Predictions of a model fitted to DFT for possibly hypothetical materials (not calculations).

* BiScTe [P4/nmm], neutral Te vacancy, Te-rich: ML-DFT (r2SCAN) defect formation energy 2.6 eV
* Nb12TiIn2O33 [Cmmm], neutral indium vacancy defect (VIn), in the indium-rich limit: ML-DFT (r2SCAN) defect formation energy 0.4 eV
* Pb2WO10P2 [P-1], neutral tungsten vacancy defect (VW), in the tungsten-rich limit: ML-DFT (r2SCAN) defect formation energy 14.0 eV
* GaMn3C [Pm-3m], neutral carbon vacancy defect (VC), in the carbon-rich limit: ML-DFT (r2SCAN) defect formation energy 0.5 eV
* In7GaAs8 [F-43m], neutral In vacancy, In-rich: ML-r2SCAN+rVV10 defect formation energy 3.5 eV
* PZrSbO6 [P42nm], neutral oxygen vacancy defect (VO), in the oxygen-rich limit: ML-r2SCAN+U defect formation energy 4.3 eV
* LaFeWO6 [Pc], neutral O vacancy, O-rich: ML-r2SCAN+U defect formation energy 4.0 eV
* NiSr2TeO6 [I4/m], neutral oxygen vacancy defect (VO), in the oxygen-rich limit: ML-DFT (r2SCAN) defect formation energy 3.6 eV
* Y3WN5 [P3121], neutral N vacancy, N-rich: ML-DFT (r2SCAN) defect formation energy 2.8 eV
* PoTeSe [P213], neutral Te vacancy, Te-rich: ML-r2SCAN+rVV10 defect formation energy 1.3 eV
* Ga2Pd5Sr [Immm], neutral palladium vacancy defect (VPd), in the palladium-rich limit: ML-DFT (r2SCAN) defect formation energy 1.4 eV
* NaY2OF5 [P3m1], neutral Y vacancy, Y-rich: ML-DFT (r2SCAN) defect formation energy 14.6 eV